ML-r2SCAN with HSE06 band edges gives the point defect v_Rb in ordered Rb1.5K0.5TlF3 in C2/m, #12 (remark: further charges may be stable) a transition level above valence band (+1/0) of 0.75 eV.
ML-r2SCAN with HSE06 band edges predicts that an YTe contact to Ge(001) (remark: this method failed a lab check) has an electron barrier of 0.45 eV.
ML-DFT-PBEsol predicts that a (102)-oriented LaOsGa3 surface in I4mm, #107 has a surface energy of 1.32 J/m².
ML-DFT (r2SCAN) predicts that FePSe in P21/c (at 300 K) has an isotopically pure lattice thermal conductivity of 33 W/(m K).
ML-DFT (r2SCAN) gives La3In5S12 in Ia-3d, #230 a mean lattice thermal conductivity with one isotope of each element at 300 K by the Boltzmann equation in r2SCAN of 2.15 W/(m K).
ML-DFT (r2SCAN) gives LiCa4SbTeS2 in Pbcn, #60 an electronic permittivity by r2SCAN of 6.18.
ML-hybrid DFT (HSE06) gives K3RbHgCl6 in Cm, #8 a predicted band gap of 4.14 eV.
ML-DFT (r2SCAN) gives La2Pd3GaSi4 in Pmc21, #26 a plasma frequency of 3.84 eV.
ML-DFT (r2SCAN) predicts that BaMgO2 in P4/mmm has an electronic permittivity by r2SCAN of 4.00.
ML-r2SCAN+rVV10 with HSE06 band edges gives R-3c GaF3(01-12) on P-3m1 La2O2S(01-11) a valence offset (film less substrate) of -5.29 eV.
ML-r2SCAN with HSE06 band edges gives the point defect F_O in Sr2CoTaO6 in Fm-3m, #225 (optimal growth conditions for forming the defect) (remark: further charges may be stable) a formation energy with Fermi level in mid gap of 0.54 eV.
ML-r2SCAN+rVV10 predicts that amorphous As94Zr6 oxynitride with 38% N (remark: a learned potential made the glass) has a Young's modulus of 66 GPa.